Calculated results with some random noise added

Q: What does approximate HSE give for a complex of tin substituting for hafnium and nitrogen in an interstitial position in monoclinic HfO2 (P21/c, No. 14) (remark: N_i can rearrange into a lower defect)?
A: The binding energy of the complex (Sn_Hf^× + N_i^••• → (Sn_Hf–N_i)^•••, positive means attraction) is 0.32 eV.

Task: estimate the approximate HSE result for C on O's site next to Mg on Al's site in α-Al2O3 (R-3c) (remark: the host may rearrange around C_O–Mg_Al(+3)).
Answer: (3+/2+) charge transition level above the VBM 2.11 eV